Machine-learning estimates, not calculations

compound & method & remark & work of separation [J/m²] \\
\hline
cubic LaPd$_3$(100) on a cubic LaSb(100) substrate & ML-estimated r²SCAN+rVV10 & - & 2.3 \\
Ir(111) on LaGaO3(100) (orthorhombic perovskite structure) & ML-estimated r²SCAN+rVV10 & this method failed a lab check: a work of adhesion's change between two substrates & 1.5 \\
orthorhombic Si$_2$N$_2$O(110) on a rhombohedral B(01$\bar{1}$2) substrate & ML-estimated r²SCAN+rVV10 & - & 3.6 \\
orthorhombic Rb$_2$P$_3$(111) on a cubic BaS(100) substrate & ML-estimated r²SCAN+rVV10 & - & 0.3 \\
Pm-3n Nb3Pt(100) on Fd-3m C(100) & ML-estimated r²SCAN+rVV10 & this method failed a lab check: work of separation & 5.2 \\
Pmmn Cu3Al(001) on I41/a CaWO4(101) & ML-estimated r²SCAN+rVV10 & this method failed a lab check: work of separation & 0.7 \\
AgMg(110) bonded to YSi(111) & ML-estimated r²SCAN+rVV10 & this method has passed no lab check, and failed one on pairs that react & 1.6 \\
C2/c Cu6Sn5(100) on P-4m2 AlInP2(112) [zincblende (110)] & ML-estimated r²SCAN+rVV10 & this method failed a lab check: work of separation & 1.2 \\
Rh(001) bonded to MoO$_3$(100) & ML-estimated r²SCAN+rVV10 & this method failed a lab check: a work of adhesion's change between two substrates & 1.3 \\
hexagonal Mo$_2$GaC(0001) on a hexagonal Zr$_5$Al$_3$C(0001) substrate & ML-estimated r²SCAN+rVV10 & - & 4.6 \\
Pnma SrNbO3(101) on I41/a BaWO4(001) & ML-estimated r²SCAN+rVV10 & this method failed a lab check: work of separation & 1.5 \\
hexagonal Ru(0001) on a cubic Co$_2$MnAl(111) substrate & ML-estimated r²SCAN+rVV10 & - & 5 \\
cubic Li(100) on a cubic Ti$_3$InN(100) substrate & ML-estimated r²SCAN+rVV10 & - & 1.6 \\
cubic K$_2$S(110) on an orthorhombic ZrO$_2$(100) substrate & ML-estimated r²SCAN+rVV10 & - & 0.8 \\
Pnma MoGe2(100) on Pm-3m Ti3AlC(110) & ML-estimated r²SCAN+rVV10 & - & 4.5 \\
TiSi$_2$(111) (Fddd) on a trigonal BaMg$_2$P$_2$(0001) substrate & ML-estimated r²SCAN+rVV10 & this method failed a lab check: work of separation & 1.1 \\
I4/mmm Gd2BiO2(103) on Cmcm NbB(010) & ML-estimated r²SCAN+rVV10 & - & 2.6 \\
orthorhombic Ba$_2$ZnAs$_2$(010) on a cubic NaH(100) substrate & ML-estimated r²SCAN+rVV10 & - & 0.3 \\
hexagonal AlB$_2$(0001) on a cubic Pt(110) substrate & ML-estimated r²SCAN+rVV10 & - & 5.9 \\
Fdd2 PdF4(010) on P63mc BeO(0001)B & ML-estimated r²SCAN+rVV10 & - & 1.7 \\
Fd-3m LiZn(100) on F-43m ScPtSb(110) & ML-estimated r²SCAN+rVV10 & this method failed a lab check: work of separation & 1.7 \\
tetragonal Nb$_3$Si$_2$(100) on a tetragonal Nb$_4$N$_5$(001) substrate & ML-estimated r²SCAN+rVV10 & - & 3.2 \\
orthorhombic ZrPtGe(100) on a cubic Co(110) substrate & ML-estimated r²SCAN+rVV10 & - & 4.3 \\
Pnma ZrPtGe(100) on Pm-3m MgAu(110) & ML-estimated r²SCAN+rVV10 & - & 2.5 \\
cubic YRh$_2$(100) on a tetragonal Zr$_2$Si(101) substrate & ML-estimated r²SCAN+rVV10 & - & 4.2 \\
Pm-3m HoHg(110) on P63mc AlN(11-20) & ML-estimated r²SCAN+rVV10 & this method failed a lab check: work of separation & 1.8 \\
Fd-3m LuRh2(110) on Pa-3 MgSe2(110) & ML-estimated r²SCAN+rVV10 & this method failed a lab check: work of separation & 2.7 \\
Hf(0001) on Al-ended V2AlC(0001) (211 MAX structure) & ML-estimated r²SCAN+rVV10 & this method has passed no lab check, and failed one on pairs that react & 3.6 \\
tetragonal FePt(100) on a cubic Co$_2$MnGe(100) substrate & ML-estimated r²SCAN+rVV10 & - & 5.2 \\
Pa-3 PtAs2(110) on C2/m BaBiO3(10-1) & ML-estimated r²SCAN+rVV10 & - & 1.6 \\
Pnma PtGe(101) on Pmmn CuTe(001) & ML-estimated r²SCAN+rVV10 & - & 0.8 \\
P-6m2 MoP(0001) on I4/mmm In(101) & ML-estimated r²SCAN+rVV10 & - & 3.7 \\